Estimates from a network trained on simulations for real and hypothetical materials (not calculations):

triclinic AgFeP2O7 (space group P-1) by ML-r²SCAN+U => F_vib(600 K) -21 meV per atom
HgAl2Te3S (space group P1) by ML-HSE06 => estimated minimum direct band gap with spin-orbit coupling 1.83 eV
monoclinic YAg(PO4)(OH) (space group P2_1/m) by ML-r2SCAN => E_coh 5.36 eV per atom
tetragonal BaNiP3 (space group I4mm) by ML-r2SCAN => dip position in the reflection spectrum 523 nm
tetragonal La2VCr3B14 (space group P4/mmm) by ML-r2SCAN => magnetization 0.000 T
hexagonal Nb2Fe6Ge3 (space group P-62m) by ML-r2SCAN => largest sphere-integrated spin magnetic moment 2.67 Bohr magnetons
Ga3AlP4 (space group P-43m) by ML-r2SCAN => hole polaron stabilization energy 13.0 meV
Ag2Sb (space group I4/mmm), (101) surface by ML-r²SCAN+rVV10 => half the trace of the surface stress tensor (tensile positive) 0.38 N/m
orthorhombic KTbCr2O8 (space group P2_12_12_1) by ML-r²SCAN shifted to the HSE06 gap => double refraction at long wavelengths 0.034
orthorhombic Ga2Se2S (space group Imm2) by ML-r²SCAN and r²SCAN+rVV10 => ε_ion 3.41
orthorhombic Ga5Ir (space group Cmmm) by ML-r2SCAN => C44 34.9 GPa
monoclinic Sc3V7FeSi3Ge3 (space group Cm) by ML-r2SCAN => largest sphere-integrated spin magnetic moment 1.87 Bohr magnetons
cubic K2IrI6 (space group Fm-3m) by ML-r²SCAN+rVV10 => cohesive energy per atom with spin-orbit coupling (SOC) 2.52 eV per atom
hexagonal Ca3Pd2AgZn3 (space group P-62m) by ML-r2SCAN => R(550 nm) 68.1 %
monoclinic ordered K1.5Li0.5PaS3 (space group C2/m) by ML-r²SCAN+rVV10 => crystal density 4.18 g/cc
amorphous Ge48Hf38Y14 oxide by ML-r²SCAN+rVV10 (remark: a learned potential made the glass) => average cation coordination number 5.45